At the ML-r2SCAN+rVV10 with HSE06 band edges level, trigonal Se(10-10)/orthorhombic GeSe(100) shows a valence offset (film less substrate) of -0.43 eV. At the ML-r2SCAN level, the ruthenium zinc boride RuZnB (No. 12) shows a formation energy of -0.23 eV per atom. At the ML-r2SCAN+rVV10 level, the (001) Ge2Te3 surface (No. 5) shows a surface energy of 0.17 J/m². At the ML-r2SCAN+rVV10 level, C12H32Cl2MgN4O6 (P-1) shows a predicted band gap of 5.23 eV. According to an ML model of a dielectric-dependent hybrid + SOC, the YLuO3–SrSn0.5Ti0.5O3 heterointerface, strained to LaScO3 (001) (remark: this method failed a lab check) has a hole barrier from the first layer into the second of 0.66 eV. At the ML-r2SCAN level, the V_Mg (q = 0) defect in Sc-Mg compound ScMg3 (No. 123) (Mg-rich chemical potentials) shows a formation energy of 1.19 eV. At the ML-r2SCAN level, Y2Th3Ni3Sn3 (P21) shows a formation energy of -0.66 eV per atom. According to ML-HSE06, the Si_La defect in calcium lanthanum niobium oxide Ca2LaNbO6 (No. 7) (remark: further charges may be stable) has a transition level above valence band (0/-1) of 4.67 eV. At the ML-r2SCAN level, Ca2GeB2O7 (P-421m) (at 300 K) shows an isotopically pure lattice thermal conductivity of 7.2 W/(m K). At the ML-r2SCAN+rVV10 level, glassy MgO-BaO-Al2O3 (molar ratio 77.5:17.8:4.7) (remark: a learned potential made the glass) shows a formation energy of -2.92 eV/atom. At the ML-r2SCAN level, a (010) slab of yttrium silver selenide YAgSe2 (No. 19) (from the bulk band edges) shows an ionization potential of 5.94 eV. According to ML-r2SCAN+rVV10, a neutral As vacancy in Ge3As4 (Pbam) (As-rich) has a formation energy of 1.72 eV.